Estimated by a model fitted to DFT

orthorhombic BaSiN₂(010) on top of α-BiTaO₄(010) by estimated r²SCAN+rVV10 -> ideal work of separation (W_sep) 0.6 J/m^2
P42/mnm Ti2N(110) on P4/mmm NbIr(110) by estimated r²SCAN+rVV10 -> ideal work of separation (W_sep) 4.7 J/m^2
tetragonal Hf₃Ge₂(100) on top of cubic LaH₂(110) by estimated r²SCAN+rVV10 -> ideal work of separation (W_sep) 1.7 J/m^2
cubic CoSi(100) on top of CsCl-type SmRh(100) by estimated r²SCAN+rVV10 -> ideal work of separation (W_sep) 3.9 J/m^2
fcc Rh(100) on top of rhombohedral RbNdO₂(101̄4) by estimated r²SCAN+rVV10 (remark: this method failed a lab check: work of separation) -> ideal work of separation (W_sep) 1.3 J/m^2
Fm-3m Pb(111) on P63/mmc Hf3Al3C5(0001) by estimated r²SCAN+rVV10 -> ideal work of separation (W_sep) 1.8 J/m^2
monoclinic NbAs₂(201̄) on top of tetragonal TiAl₃(001) by estimated r²SCAN+rVV10 -> ideal work of separation (W_sep) 3 J/m^2
AgMg(110) on a KBr(001) (rock salt type) substrate by estimated r²SCAN+rVV10 (remark: this method failed a lab check: a work of adhesion's change between two substrates) -> separation work 0.3 J/m^2